Estimates for ideal, clean interfaces

At the ML-estimated r2SCAN+rVV10 level, the NbBO₄ (110) [I4₁/amd]/Bi₂TeO₆ (110) [Cmce] interface shows a W_sep of 1.3 J/m^2.
At the ML-estimated r2SCAN+rVV10 level, Pm-3m HfIr3(100) on P63/mmc WS2(0001) (remark: this method failed a lab check: work of separation) shows a W_sep of 1.66 J/m^2.
At the ML-estimated r2SCAN+rVV10 level, the Mo₃Ga (110) [Pm3̄n]/cobalt distannide (101) [I4/mcm] interface shows a W_sep of 3.28 J/m^2.
According to ML-estimated r2SCAN+rVV10, the TaNi₃ (100) [Pmmn]/zinc metagermanate (0001) [R3̄] interface (remark: this method failed a lab check: work of separation) has a W_sep of 1.78 J/m^2.
At the ML-estimated r2SCAN+rVV10 level, Fd-3m Si(110) on Ibam SiS2(010) shows a W_sep of 0.2 J/m^2.
At the ML-estimated r2SCAN+rVV10 level, the Nb₂AlC (101̄0) [P6₃/mmc]/niobium diarsenide (001) [C2/m] interface shows a W_sep of 2.32 J/m^2.
At the ML-estimated r2SCAN+rVV10 level, the lanthanum dihydride (111) [Fm3̄m]/potassium zinc fluoride (100) [Pm3̄m] interface (remark: this method failed a lab check: work of separation) shows a W_sep of 1.03 J/m^2.
According to ML-estimated r2SCAN+rVV10, P21/m TaSe3(001) on Fm-3m Cs2ZrCl6(110) (remark: this method failed a lab check: work of separation) has a W_sep of 0.22 J/m^2.
According to ML-estimated r2SCAN+rVV10, the antimony (0001) [R3̄m]/gallium antimonide (111)A [F4̄3m] interface (remark: this method failed a lab check: work of separation) has a W_sep of 0.57 J/m^2.
At the ML-estimated r2SCAN+rVV10 level, the molybdenum monoboride (001) [I4₁/amd]/dicobalt boride (101) [I4/mcm] interface shows a W_sep of 4.87 J/m^2.
At the ML-estimated r2SCAN+rVV10 level, the tin (100) [I4₁/amd]/ZrPtGe (100) [Pnma] interface shows a W_sep of 2.82 J/m^2.
At the ML-estimated r2SCAN+rVV10 level, the molybdenum diselenide (0001) [P6₃/mmc]/AgScO₂ (0001) [R3̄m] interface shows a W_sep of 0.96 J/m^2.
At the ML-estimated r2SCAN+rVV10 level, the titanium disilicide (010) [Cmcm]/dimolybdenum carbide (111) [Pbcn] interface shows a W_sep of 4.32 J/m^2.
At the ML-estimated r2SCAN+rVV10 level, P63mc MoN(10-11) on P63/mmc AlTi4N3(0001) shows a W_sep of 4.99 J/m^2.
At the ML-estimated r2SCAN+rVV10 level, the Bi₂In₄S₉ (100) [P2₁/m]/beryllium telluride (100) [F4̄3m] interface shows a W_sep of 0.55 J/m^2.
According to ML-estimated r2SCAN+rVV10, the aluminum arsenide (110) [F4̄3m]/rubidium oxide (110) [Fm3̄m] interface has a W_sep of 1.12 J/m^2.